ML estimates.

According to ML-r2SCAN+rVV10 with HSE06 band edges, the point defect S_Mo in MoZrS₄ (Cmm2) (remark: further charges may be stable) has an acceptor level (0/-1) above Ev of 0.63 eV.